A fitted model's guesses for known or invented materials.

With ML-r²SCAN, we obtain for melt-quenched amorphous Ga–Si–O (24.7 at.% Ga, 12.7 at.% Si and 62.5 at.% O) (remark: a learned potential made the glass) a zero-frequency dielectric constant of 8.1.

With ML-r2SCAN+rVV10, we obtain for melt-quenched amorphous Ti–Si–La–O (20.1 at.% Ti, 9.2 at.% Si, 4.8 at.% La and 65.9 at.% O) (remark: a learned potential made the glass) a formation energy of -3.29 eV atom⁻¹.

With ML-r²SCAN, we obtain for orthorhombic Ti$_3$CoN (101) [No. 63] an E$_{vac}$ − E$_F$ of 3.98 eV.

With ML-r²SCAN, we obtain for trigonal HgZrTeO$_6$ [No. 163] an effective mass (holes) of 1.80 m₀.

With ML-r²SCAN, we obtain for monoclinic La$_2$FePtN$_4$ [No. 15] a predicted band gap of 0.00 eV.

With ML-r2SCAN+rVV10, we obtain for the v$_\text{Sr}^{×}$ defect in rhombohedral Sr (strontium) [No. 166] (Sr-rich) an E$_f$ of 1.19 eV.

Calculations on rhombohedral Al$_2$Bi$_4$Cl$_{15}$F$_2$ [No. 167] with ML-r²SCAN yield a bulk modulus B of 16.5 GPa.

With ML-r²SCAN, we obtain for melt-quenched amorphous TiSiB (atomic ratio Ti:Si:B = 51:16:33) (remark: a learned potential made the glass) a mass density (ρ) of 4.37 g/cc.

Calculations on Ba3Ru on amorphous HfSiO4 with ML-r²SCAN (remark: a learned potential made the glass; this method failed a lab check) yield an effective workfunction Φ$_{eff}$ of 3.61 eV.

Calculations on orthorhombic Ce$_7$HfP$_8$S$_2$ [No. 67] with ML-r²SCAN yield a ΔH$_f$ of -1.75 eV atom⁻¹.

Calculations on melt-quenched amorphous GaMgSe (atomic ratio Ga:Mg:Se = 20:12:68) with an ML model of a learned potential yield a mass density (ρ) of 4.24 g/cc.

With an ML model of a learned potential, we obtain for melt-quenched amorphous Ta–Al–Si–O (14.9 at.% Ta, 9.1 at.% Al, 8.4 at.% Si and 67.6 at.% O) a mass density (ρ) of 4.69 g/cc.

Calculations on monoclinic K$_3$Co$_3$Ge$_4$O$_{14}$ [No. 8] with ML-HSE06 yield a predicted band gap of 4.10 eV.

With ML-r²SCAN, we obtain for CdTiO4 [C2/m] an effective mass (holes) of 2.19 m₀.

With ML-r²SCAN, we obtain for monoclinic RbCoC$_4$O$_4$ (100) [No. 15] an ionization potential (IP) of 5.86 eV.

Calculations on Sc$_3$Ti on top of HfO$_2$, interfacial oxygen 2 nm⁻² with ML-r²SCAN (remark: a learned potential made the glass; this method failed a lab check) yield an effective workfunction Φ$_{eff}$ of 3.39 eV.

With ML-HSE06+SOC, we obtain for an InAs$_{0.0625}$P$_{0.9375}$/In$_{0.5625}$Al$_{0.4375}$As$_{0.25}$P$_{0.75}$ heterostructure (substrate: InP(001)) (remark: this method failed a lab check) a CBO (In$_{0.5625}$Al$_{0.4375}$As$_{0.25}$P$_{0.75}$ − InAs$_{0.0625}$P$_{0.9375}$) of 0.49 eV.

With ML-r²SCAN, we obtain for rhombohedral Zr$_3$Mn$_3$Si$_4$Ge$_2$ [No. 160] a ΔH$_f$ of -0.53 eV atom⁻¹.

With ML-r2SCAN+rVV10, we obtain for amorphous Si37As32Se31 (remark: a learned potential made the glass) a formation energy of -0.11 eV atom⁻¹.

Calculations on the PdS (110)/Ho$_2$O$_2$Se (01$\bar{1}$1) heterointerface with ML-r2SCAN+rVV10 with HSE06 band edges (remark: 4f levels left out) yield a VBO (PdS − Ho$_2$O$_2$Se) of -0.44 eV.

Calculations on orthorhombic AlSbO$_3$ [No. 19] with ML-r2SCAN+rVV10 yield a bulk modulus B of 41.5 GPa.

Calculations on Y in dilute solid solution in face-centered cubic palladium with ML-r²SCAN yield a ΔH$_{sol}$ (elemental solute reference) of -3.40 eV.

With ML-r2SCAN+rVV10, we obtain for SrCaSn (001) on BaO (100) (remark: this method failed a lab check) a W$_{sep}$ of 0.70 J m⁻².

Calculations on monoclinic TiAs$_2$O$_7$ (titanium pyroarsenate) [No. 15] with ML-r²SCAN yield a clamped-ion permittivity ε$_∞$ computed with the r2SCAN functional of 4.08.

With ML-r2SCAN+rVV10 with HSE06 band edges, we obtain for the CaNb$_2$O$_6$ (100)/cubic SrZrO$_3$ (110) heterointerface a VBO (CaNb$_2$O$_6$ − SrZrO$_3$) of -0.45 eV.

With ML-r2SCAN+rVV10, we obtain for melt-quenched amorphous GeSiTeSe (atomic ratio Ge:Si:Te:Se = 36:18:21:25) (remark: a learned potential made the glass) an elastic modulus of 32.3 GPa.

Calculations on tetragonal Na$_2$GaF$_5$ (110) [No. 87] with ML-r²SCAN yield an ionization potential (IP) of 8.20 eV.

Calculations on hexagonal Nb$_2$VSnB$_8$ [No. 191] with ML-r²SCAN yield a bulk modulus B of 217 GPa.

Calculations on LaSe2Br2 [C2/m] with ML-r2SCAN+rVV10 yield an effective mass (holes) of 3.13 m₀.

With ML-r²SCAN, we obtain for tetragonal KCo$_2$ThN$_2$ [No. 132] a predicted band gap of 0.00 eV.

Calculations on Fm-3m SrCl2(110) on F-43m BN(110) with ML-r2SCAN+rVV10 with HSE06 band edges yield a VBO (SrCl$_2$ − BN) of -0.36 eV.

With ML-r2SCAN with HSE06's shift, we obtain for amorphous Ir46Ni28Nb26 oxide (remark: a learned potential made the glass; this method failed a lab check) a predicted Tauc band gap of 3.69 eV.